Estimated by a model fitted to DFT

According to surrogate HSE06, substitutional C on the La site with Hf substituting for La as its nearest neighbour in hexagonal La2O3 (space group P-3m1) has a binding energy of the +2 complex of 0.64 eV. According to ML-HSE06, a defect pair of a La-for-Zr substitution and a vanadium interstitial defect in m-ZrO₂ has a binding energy (positive if they attract) (Fermi level at the conduction band's bottom) of 0.13 eV. At the ML-predicted HSE06 level, a nearest-neighbor pair of a vacant N site and N substituting for B in bulk hexagonal BN shows a binding energy (attraction positive) for N_B(0) + v_N(0) → N_B–v_N(0) of 2.97 eV. At the ML-HSE06 level, the Pd_Ge-V_Ge complex in germanium shows a binding energy (Fermi level at the conduction band's bottom) of 1.33 eV. At the surrogate HSE06 level, the nearest-neighbour pair of a single P atom replacing Hf and the Mo_Hf substitutional defect in hafnon, HfSiO4 shows a pair binding energy (Mo_Hf(-2) + P_Hf(-3) → Mo_Hf–P_Hf(-5)) of -0.83 eV. At the surrogate HSE06 level, the P-on-Si substitution immediately neighbouring Ru substituting for Si in 4H-SiC shows an energy gain upon P_Si(+1) + Ru_Si(-1) + e⁻ → P_Si–Ru_Si(-1) of 0.62 eV. At the estimated HSE06 level, the nearest-neighbour pair of substitutional N on the S site and the Ge_Mo substitutional defect in 2H-MoS2 (space group P63/mmc) shows an equilibrium binding energy at the valence band's top of 0.1 eV. At the ML-HSE06 level, Re on In's site next to a vacancy of O in c-In2O3 shows a binding energy of the pair in charge state +3 of -0.48 eV. According to ML-predicted HSE06, In substituting for Hf in the first coordination shell of the Zr monovacancy in Hf0.5Zr0.5O2 in hafnia's polar orthorhombic form, with Hf and Zr in alternate (001) planes has a fixed-charge binding energy (q = +1) of 1.1 eV. According to estimated HSE06, the Ba_Si-Mn_Si pair in silicon has a binding energy (positive if they attract) (Ba_Si(+1) + Mn_Si(0) → Ba_Si–Mn_Si(+1)) of 1.45 eV. According to ML-predicted HSE06, Na substituting for Ga immediately neighbouring the N_As substitutional defect in cubic GaAs has a binding energy for all-neutral constituents of 0.96 eV. At the estimated HSE06 level, a Si atom occupying a C site paired with a Sn atom occupying a C site in C (space group Fd-3m) shows a binding energy (positive if they attract) (Si_C(0) + Sn_C(0) → Si_C–Sn_C(0)) of -3.18 eV. At the surrogate HSE06 level, Zn replacing a Ga atom paired with interstitial O in monoclinic Ga2O3 shows a binding energy (positive if they attract) (Zn_Ga(-1) + O_i(0) → Zn_Ga–O_i(-1)) of 0.18 eV. At the ML-predicted HSE06 level, a nearest-neighbor pair of an extra, interstitial beryllium atom and a vacancy on the nitrogen site in wurtzite GaN shows a binding energy with the Fermi level at the conduction band's bottom of 2.68 eV. At the surrogate HSE06 level, a complex of Li substituting for Al and Ti substituting for Al in α-Al2O3 (space group R-3c) shows a binding energy associated with Li_Al(-2) + Ti_Al(+1) → Li_Al–Ti_Al(-1) of 1.31 eV. According to ML-predicted HSE06, the Ta_Hf-W_Hf pair in polar orthorhombic HfO2 has an energy released by the reaction Ta_Hf(-3) + W_Hf(-4) → Ta_Hf–W_Hf(-7) of -0.73 eV. At the ML-estimated HSE06 level, the Fe_i defect and the Mn_i defect side by side in rutile SnO2 shows a defect-pair binding energy for Fe_i(+1) + Mn_i(0) → Fe_i–Mn_i(+1) of 0.75 eV. According to ML-predicted HSE06, one C atom in place of a host Ga atom as a nearest neighbour of Mg on the Ga sublattice in cubic GaP has a fixed-charge binding energy for C_Ga(+1) + Mg_Ga(-1) → C_Ga–Mg_Ga(0) of 0.61 eV. At the ML-estimated HSE06 level, the Ni-on-Ge substitution directly beside a single Hf atom replacing Ge in quartz-type GeO2 shows a binding energy evaluated at the host's own trapped hole's level of 0.32 eV. According to estimated HSE06, a Ta_Ti substitution beside Al on the Ti site in tetragonal SrTiO3 has a pair binding energy at total charge 0 of -0.06 eV. According to ML-estimated HSE06, a complex of Ga substituting for Zn and La substituting for In at nearest-neighbour separation in crystalline InGaZnO4, with Ga and Zn ordered in rows has a E_B (neutral) of 0.05 eV. According to ML-HSE06, the 1NN complex of the As-on-Se substitution with one Sb atom in place of a host W atom in 2H-WSe2 has an energy released by the reaction As_Se(-1) + Sb_W(-1) → As_Se–Sb_W(-2) of -0.6 eV. According to ML-HSE06, Li substituting for Al next to Te substituting for N in 2H-AlN has a binding energy for all-neutral constituents of 6.93 eV. At the estimated HSE06 level, one N atom in place of a host O atom and a single Te atom replacing O on neighbouring sites in alpha-quartz SiO2 (space group P3221) shows a stabilization energy of the pair in N_O(-1) + Te_O(0) → N_O–Te_O(-1) of 0.37 eV. According to ML-estimated HSE06, a nearest-neighbor pair of titanium replacing a magnesium atom and carbon at a magnesium site in periclase (MgO) has a binding energy (positive if they attract) (C_Mg(-2) + Ti_Mg(0) → C_Mg–Ti_Mg(-2)) of 2.04 eV. At the ML-HSE06 level, Se on Te's site next to interstitial Cr in zinc-blende ZnTe shows a neutral complex dissociation energy of 0.24 eV. At the ML-predicted HSE06 level, Sb on Si's site next to interstitial Fe in zinc-blende SiGe (space group F-43m) (an ordered alloy) shows a defect-pair binding energy for Sb_Si(+1) + Fe_i(+1) → Sb_Si–Fe_i(+2) of -0.3 eV. According to surrogate HSE06, the nearest-neighbour pair of the Sb-on-In substitution and the W_In substitutional defect in zinc-blende InP has an equilibrium binding energy at mid-gap of -0.2 eV. According to ML-predicted HSE06, an interstitial Ni atom and one Sn atom in place of a host Al atom on neighbouring sites in rhombohedral LaAlO3 has a binding energy (attraction positive) for Sn_Al(0) + Ni_i(0) → Sn_Al–Ni_i(0) of 0.39 eV. According to ML-HSE06, Sn on the Zr sublattice as a nearest neighbour of one K atom in place of a host Zr atom in zircon, ZrSiO4 has a charge-conserving binding energy for K_Zr(+1) + Sn_Zr(0) → K_Zr–Sn_Zr(+1) of 0.33 eV. According to ML-HSE06, an extra F atom between lattice sites directly beside O occupying one Zn site in wurtzite ZnO has a binding energy of the neutral pair of 2.63 eV.